Sn/Ga0.5625Al0.4375As, pseudomorphic on Ge(110) by ML-HSE06 + spin-orbit coupling (remark: this method failed a lab check) => hole barrier from the first layer into the second 1.00 eV
Ga0.5In0.5P/Hg0.25Zn0.25Mg0.5Se, pseudomorphic on InP(110) by ML-HSE06 + spin-orbit coupling (remark: this method failed a lab check) => hole barrier from the first layer into the second 0.70 eV
MgSe0.0625S0.9375/Ge, pseudomorphic on In0.25Ga0.75As(001) by ML-HSE06 + spin-orbit coupling (remark: this method failed a lab check) => hole barrier from the first layer into the second -2.40 eV
Ga0.75In0.25As/Al0.875Ga0.125As0.25P0.75, pseudomorphic on Al0.875Ga0.125Sb(001) by ML-HSE06 + spin-orbit coupling (remark: this method failed a lab check) => hole barrier from the first layer into the second 0.47 eV